Estimates, from a fitted model

# ML-estimated bandgap [eV]
BaNa0.24Li0.76H3: 3.73
Na0.4K0.6AsSe2: 1.89
Sc0.1Y0.9CrO4: 1.38
Sb2Te1.28Se1.72: 0.38
Ag3AsSe4: 0.93
Bi2Ag2Al2Cl8O3: 2.93
Cr0.67Se1.8O0.2: 0.66
La4Se3S4: 1.68
SnK0.3Ag1.7Se2: 0.90
Hg0.64OSr0.36: 2.79
ZnBeMn2Se4: 2.95
Ba1.6Eu0.4SbTe5: 0.47
PtTl3Cl5 (space group Pbca, no. 61): 1.96
Ba0.1Ga6Mg0.9O10: 4.98
Cs1.99Rb0.01PtBr6: 1.84
Li5GaSe3.96Te0.04: 3.05
Cs2SnI0.83Cl5.17: 3.18
CuPdS0.4O1.6: 1.12
Al0.41Ga1.59O3: 5.24
Cu2BeGeSe4 (space group I-4, no. 82): 1.65
Pb2RbCl5: 4.35
ordered Hf0.5Zr0.5SiS4: 2.48
cesium selenide (Cs2Se): 3.26
GdFe1.92Sr0.08BiO6: 2.02
Sr0.17Pb0.83Se: 0.65
Mg1.07Ga1.164Bi0.776O4: 3.31
Ga4SiC4 (space group P6_3mc, no. 186): 2.06
Mg5Tl3S6.3O2.7F: 2.31
TiH6 (space group Pm-3m, no. 221): 3.27
Cu2ZrEuSe4: 1.55
MoHf2Pb3O10: 3.23
Sn0.89Co0.11O2 (space group P4_2/mnm, no. 136): 3.40